{"compound": "Na₃Li₂Mn₄CrO₁₀", "space_group": "C2/c, #15", "method": "ML-r2SCAN+U", "VB1–VB2 splitting in the spin channel of the VBM [eV]": 0.18}